Task: estimate the ML-r2SCAN+rVV10 result for CsAuTiSe3 in C2/m.
Answer: isotope-pure κph at T = 300 K, averaged over directions (BTE, r2SCAN) 0.63 W/(m·K)

Task: estimate the ML-r2SCAN+rVV10 result for U3Hf4P8 in R-3m.
Answer: modulus of rigidity (G) 66 GPa

Q: What does ML-r²SCAN give for orthorhombic intermetallic RbK₂LiPb₄ in Pnma, #62 (calculated at 300 K)?
A: The lattice thermal conductivity κl in the absence of isotopic disorder is 0.33 W/(m·K).

Q: What does ML-r²SCAN give for orthorhombic intermetallic Ti₂PtCu₂(031) surface in Immm, #71?
A: The surface energy is 1.92 J m⁻².

Task: estimate the ML-r²SCAN result for tetragonal intermetallic Ba₂Ir₃PdPt₄ in P4̄m2, #115.
Answer: bulk modulus B 150 GPa

Q: What does ML-HSE give for TlN3O8 in C2/c (remark: without LO-TO splitting)?
A: The top zone-centre optical mode is 1602 cm^-1.

Task: estimate the ML-r2SCAN+rVV10 result for monolayer Sb2Te3 on ZrSiTe.
Answer: rigid work of separation 0.28 J m⁻²

Q: What does ML-r2SCAN+rVV10 give for orthorhombic intermetallic VBi in Pmma, #51?
A: The ωp is 3.07 eV.

Task: estimate the ML-HSE06+SOC result for the GaAs/InAlP (In content 37.5%) heterojunction, pseudomorphic on In₀.₆₂₅Al₀.₃₇₅As(001) (remark: this method failed a lab check).
Answer: valence band offset Ev(GaAs) − Ev(In₀.₃₇₅Al₀.₆₂₅P) 0.70 eV

Task: estimate the ML-r2SCAN+rVV10 result for orthorhombic Cd₄Rb₄Po₃TeS₂ in P222₁, #17.
Answer: CBM effective mass 0.179 m_0

Task: estimate the ML-r2SCAN+U and HSE06 result for rhombohedral MoV₄CaO₂F₁₄ in R3̄, #148.
Answer: optical dielectric constant 2.85

Q: What does ML-r2SCAN+rVV10 give for monoclinic RbBi₅Te₈ (rubidium bismuth telluride) in C2/m, #12?
A: The hole effective mass is 0.56 m_0.

Q: What does ML-HSE give for Na2Sn2O5 in C2/m?
A: The estimated band gap is 3.63 eV.

Q: What does ML-HSE give for rhombohedral Cs₂Cr₃MgF₁₂ (cesium chromium magnesium fluoride) in R3̄m, #166?
A: The estimated band gap is 0.60 eV.

Q: What does ML-r2SCAN+U give for rhombohedral NiMoF₆ (nickel molybdenum fluoride) in R3̄, #148?
A: The ΔEf is -2.55 eV atom⁻¹.

Q: What does ML-r2SCAN with hybrid band edges give for the ML WS₂/amorphous Ta₀.₇Zn₀.₃O₂.₀₅ interface (remark: a learned potential made the glass; this method failed a lab check)?
A: The conduction-band offset ΔEc (barrier for electrons) is 1.07 eV.